Estimates, from a fitted model

For each compound: ML-estimated band gap [eV]; ML-estimated thermal conductivity [W/(m K)]
Cs4BaI6 = 5.57, 0.55
As2S2.99Se0.01 = 2.51, 1.80
Cu1.8Ag0.2ZnGeSe4 = 1.34, 2.04
WSSe0.95O0.05 = 1.79, 29.4
PdSe1.98S0.02 = 0.57, 12.4
Na3Sb2N2O6F7 = 3.80, 1.27
Yb2SiGeO7 = 4.10, 4.12
Si0.2Hf0.8O2 = 6.04, 3.83
Ag7TmSe5 = 0.82, 0.325
CsFeSn7Bi6Te18 = 0.26, 0.475
Li2Zn0.94Cd0.06SnSe4 = 1.98, 2.90
Cu2FI = 2.55, 0.89
CsScSe2 = 2.38, 1.39
K2B1.96La0.04Se7 = 2.39, 1.03
CsSn0.2Ge0.8Br3 = 2.33, 0.402
Ag3PS3.92Se0.08 = 2.37, 0.321
Dy6SiBi2S14 = 1.87, 0.74
KB5.3865Ge0.2835 = 1.85, 22.4
PdCsI3 = 1.26, 0.53
AgSnKS3 = 2.21, 0.57
Sc4Ge3O12 = 5.58, 6.7
In6MnS8I4 = 2.24, 1.07
CdBaCl4 = 5.47, 0.80
ZnO0.99Cl0.01 = 3.30, 32.3
EuCa2Se2S = 2.46, 2.63
In0.33Sb1.67S3 (Pnma) = 1.58, 0.94
Cu1.92O0.96N0.072Li0.048 = 2.45, 2.64
Be0.04Cd2.96As2 = 0.25, 1.51
Zr0.89Ti0.11S3 = 1.80, 3.90
K4Zr3Se14 = 1.88, 1.19
Y0.4Lu1.6Si2O7 (C2/m) = 7.14, 4.87
ZnAg2SiTe4 = 1.60, 0.69